Calculated results with some random noise added

When a fluorine–silicon defect pair (F(O)–Si(Y)) in bixbyite Y2O3 is calculated with approximate HSE, the acceptor level (-/0) below E_c is 0.74 eV. We ran approximate HSE on a vacancy–vacancy defect pair (Va(In)–Va(P)) in zinc-blende InP in F-43m and found that its transition level (2-/0) below E_c is 0.66 eV.